Surrogate-model predictions for materials that may not exist.

Zr2O2N (P-6m2, hexagonal) | ML-DFT-r2SCAN | bulk elastic modulus 219 GPa